# Estimates from a network trained on simulations for possibly hypothetical materials (not simulated directly)

When tetragonal Na2AgBe2Br7 [P-421m] is calculated with ML-r²SCAN, the bulk modulus is 17.8 GPa.